Surrogate-model predictions

| formula | symmetry | case | method | remark | result |
|---|---|---|---|---|---|
| alpha-quartz SiO2 | - | nearest-neighbour pair of substitutional Ca on the Si site and Ga on the Si sublattice | ML-HSE06 | shallow levels aren't counted | ε(-1/-2) − E_V 3.57 eV |
| zinc-blende GaP | F-43m | complex of substitutional Cl on the P site and substitutional S on the P site at nearest-neighbour separation | ML-estimated HSE06 | shallow levels aren't counted | location of ε(+2/+1) above the valence band edge 1.09 eV |
| wurtzite GaN | - | nearest-neighbor pair of a Ni atom at an interstitial site and a Sb_Ga substitution | ML-estimated HSE06 | shallow levels aren't counted | +1/0 level relative to the VBM 3.02 eV |
| 4H-SiC | P63mc | In substituting for Si paired with the Ni interstitial at nearest-neighbour distance | estimated HSE06 | shallow levels aren't counted | ε(0/-1) − E_V 1.67 eV |